Surrogate-model predictions for possibly hypothetical materials (not simulated directly):

Q: What does ML-DFT-r2SCAN give for largely disordered TiZn on amorphous HfO2 (remark: a learned potential made the glass)?
A: The unrelaxed work of separation is 3.29 J/m².

Task: estimate the ML-r²SCAN+rVV10 with HSE06 band edges result for the Ca2Nb2O7(110) [Fd-3m]/KAs(001) [P2_12_12_1] heterointerface.
Answer: valence offset (film less substrate) -2.62 eV

Q: What does ML-DFT-r2SCAN give for MgCoNi (space group Cmcm)?
A: The resistivity at 300 K is 10.5 μΩ cm.

Task: estimate the ML-r²SCAN+rVV10 result for Ba3ScBi3 (space group Cmce).
Answer: mean lattice thermal conductivity with one isotope of each element at 300 K by the Boltzmann equation in r2SCAN 0.78 W/(m K)

Q: What does ML-DFT-HSE06 give for KCuZnTe2 (space group I-4m2)?
A: The electronic permittivity is 6.60.

Task: estimate the ML-DFT-r2SCAN result for Sr2CdO3 (space group C2/c).
Answer: formation energy -2.36 eV per atom

Task: estimate the ML-DFT-r2SCAN result for Ti9Al4V3C4 (space group Pnma).
Answer: shear modulus 106 GPa

Q: What does ML-r²SCAN+U+rVV10 give for Cu2NiO3 (space group C2)?
A: The mean electron effective mass is 3.0 electron masses.

Task: estimate the ML-DFT-r2SCAN result for Cs2ZnSn (space group Cmcm).
Answer: hole mass 1.37 m_e

Q: What does ML-DFT-HSE06 give for Ni2HfGe (space group P6_3/mmc)?
A: The estimated band gap is 0.00 eV.

Q: What does ML-DFT-r2SCAN give for BaZr2Mn3Zn5 (space group P2_1)?
A: The formation energy is -0.15 eV per atom.

Q: What does ML-DFT-r2SCAN give for the (111) surface of Sr4CuO5 (space group P2/m)?
A: The surface energy is 0.70 J/m².

Q: What does ML-r²SCAN+rVV10 with HSE06 band edges give for the Cs2P3(111) [Fmmm]/YI3(0001) [R-3] heterointerface?
A: The valence offset (film less substrate) is 2.90 eV.

Q: What does ML-r²SCAN+rVV10 give for Al(111) on SrO-ended SrTiO3(001) (cubic perovskite structure) (remark: this method failed a lab check)?
A: The work of separation is 0.92 J/m².

Q: What does ML-DFT-HSE06 give for La2MgOsO6 (space group P-1)?
A: The estimated band gap is 1.66 eV.

Q: What does ML-DFT-r2SCAN give for HfNi2 (space group I4/mmm)?
A: The resistivity at 300 K is 17.4 μΩ cm.

Task: estimate the ML-r²SCAN+rVV10 with HSE06 band edges result for the single-layer GaS/AuAl2(111) interface (remark: this method failed a lab check).
Answer: electron barrier 0.58 eV

Q: What does ML-r²SCAN+U give for La4W3MoO14 (space group C2/m)?
A: The formation energy is -2.93 eV per atom.

Task: estimate the ML-DFT-r2SCAN result for Th6SiSn2C3(0001) (space group P6_3/mmc).
Answer: adsorption energy of H by r2SCAN -1.18 eV

Task: estimate the ML-r²SCAN on a learned potential's paths result for Ag vacancy diffusion in AgAlCr2O8 (space group I-4m2) (ion charge: 1, path: the easiest).
Answer: migration barrier 1.53 eV

Q: What does ML-DFT-r2SCAN give for ScZr4Zn (space group P4/mmm)?
A: The resistivity at 300 K is 76 μΩ cm.

Task: estimate the ML-r²SCAN+rVV10 result for LaCuO2(01-12) [R-3m]/SrSiO3(11-1) [C2/c] (remark: this method failed a lab check).
Answer: work of separation 0.82 J/m²

Task: estimate the ML-r²SCAN+rVV10 result for In18As15Mg4 (space group R3).
Answer: shear modulus 20.6 GPa

Task: estimate the ML-HSE06 + spin-orbit coupling result for In0.75Ga0.25As/AlAs0.3125Sb0.6875 on In0.9375Al0.0625As(001) (remark: this method failed a lab check).
Answer: hole barrier from the first layer into the second -0.02 eV